Approximate values from a learned model (not calculations).

[ML-r2SCAN+U and HSE06] Li6CuCl8 in Fm-3m: high-frequency dielectric constant = 3.0
[ML-r2SCAN and HSE06] C14H13NO4 in Pc: high-frequency dielectric constant = 2.9
[ML-HSE06 hybrid DFT] Mg6Mn3BeO10 in C2/m: high-frequency dielectric constant = 3.4
[ML-HSE06 hybrid DFT] Zn5Ni24MnO30 in C2/m: high-frequency dielectric constant = 4.9
[ML-r2SCAN meta-GGA] SrCaMgAsP in Cmc21: high-frequency dielectric constant = 7.3
[ML-r2SCAN meta-GGA] HgSiO3 in P21/m: high-frequency dielectric constant = 3.5
[ML-r2SCAN meta-GGA] CuAlSi2TeS5 in P2: high-frequency dielectric constant = 5.9
[ML-r2SCAN meta-GGA] KVOF4 in P21/c: ε_elec from r2SCAN = 2.3
[ML-r2SCAN meta-GGA] SrO2 in I4/m: ε_elec from r2SCAN = 3.0
[ML-r2SCAN meta-GGA] BeO in F-43m: high-frequency dielectric constant = 3.0
[ML-r2SCAN meta-GGA] NdCu2O4 in C2/c: high-frequency dielectric constant = 7.7
[ML-r2SCAN and r2SCAN+rVV10] SiGeMo2S5O2 in C2/c: high-frequency dielectric constant = 7.1
[ML-r2SCAN meta-GGA] BaLa2SiO3N2 in P4/mbm: ε_elec from r2SCAN = 5.2
[ML-HSE06 hybrid DFT] Mg2ScO4 in Cmmm: high-frequency dielectric constant = 3.4
[ML-r2SCAN meta-GGA] ordered Sr0.5Ca0.5Te in R-3m: high-frequency dielectric constant = 5.6
[ML-HSE06 hybrid DFT] MoSi2O7 in P63/mmc: high-frequency dielectric constant = 2.9